Estimated by a model fitted to DFT

baddeleyite-type HfO2, Ca_Hf-Ca_Hf complex
functional: ML-HSE06
remark: shallow levels aren't counted
thermodynamic -1/-2 level above the valence band: 1.1 eV

alpha-quartz SiO2 [P3221], Y-on-Si substitution immediately neighbouring one F atom in place of a host O atom
functional: ML-HSE06
remark: shallow levels aren't counted
+2/+1 level, VBM-referenced: 0.09 eV

4H-SiC, substitutional antimony on the silicon sublattice beside beryllium at a silicon site
functional: ML-predicted HSE06
remark: shallow levels aren't counted
ε(0/-1) above the valence band maximum: 0.71 eV

alpha-Al2O3 [R-3c], C substituting for O next to Na replacing an Al atom
functional: estimated HSE06
remark: shallow levels aren't counted
+3/+2 thermodynamic level (from VBM): 1.91 eV